Estimates for ideal, clean interfaces

According to estimated r2SCAN+rVV10, the tetragonal CuAl2(101)/rhombohedral KLuS2(10-14) interface (remark: this method failed a lab check: work of separation) has an ideal work of separation of 0.66 J/m².
According to estimated r2SCAN+rVV10, the monoclinic Sr2B2O5(001)/orthorhombic PtO2(100) interface has an ideal work of separation of 1.2 J/m².
According to estimated r2SCAN+rVV10, the hexagonal NbN(10-10)/rock-salt ThP(100) interface has an ideal work of separation of 1.86 J/m².
At the estimated r2SCAN+rVV10 level, the tetragonal Mo2B(101)/zircon-type HfSiO4(101) interface (remark: this method failed a lab check: work of separation) shows an ideal work of separation of 2 J/m².
According to estimated r2SCAN+rVV10, the hexagonal SrIn2P2(0001)/delafossite CuCrO2(1-102) interface has an ideal work of separation of 1.12 J/m².
At the estimated r2SCAN+rVV10 level, Pm-3m Sr3BiN(100) on I41/amd TiO2(112) shows an ideal work of separation of 1.54 J/m².
According to estimated r2SCAN+rVV10, I41/amd YSi2(001) on F-43m VFeSb(110) (remark: this method failed a lab check: work of separation) has an ideal work of separation of 2.87 J/m².
At the estimated r2SCAN+rVV10 level, the cubic ZrB12(100)/TiO2(112) (I4_1/amd) interface (remark: this method failed a lab check: work of separation) shows an ideal work of separation of 1.74 J/m².